These calculated values have been blurred a little, so none is exact.

Estimated binding energy (positive if they attract) (Hf_In(+1) + v_O(+2) → Hf_In–v_O(+3)) for Hf on In's site next to a vacancy of O in bixbyite In2O3 (Ia-3) (approximate HSE): -0.97 eV.
The short answer is that the approximate HSE binding energy (positive if they attract) (Se_Si(+1) + Sn_Si(0) → Se_Si–Sn_Si(+1)) for Sn at a substitutional site neighboring Se at a substitutional site in diamond cubic Si is about 0.2 eV.
For Zr on Al's site next to interstitial N in wurtzite AlN (P63mc), the binding energy (positive if they attract) (Zr_Al(+1) + N_i(-1) → Zr_Al–N_i(0)) expected from approximate r²SCAN is 2.0 eV.
Approximate HSE predicts the binding energy (positive if they attract) (Fermi level at the valence band's top) for a N interstitial neighboring a Ga substitutional on Al in wurtzite AlN to be about 0.61 eV.
Checked the approximate HSE binding energy (positive if they attract) (Zn_Al(-1) + Zn_Al(-1) → Zn_Al–Zn_Al(-2)) for a Zn substitutional on Al neighboring a Zn substitutional on Al in w-AlN and got -0.42 eV.
If you need the binding energy (positive if they attract) (N_O(+1) + H_i(+1) → N_O–H_i(+2)) for a H interstitial defect neighboring a N substitutional on O in zircon-type HfSiO4, approximate r²SCAN gives about 0.2 eV.
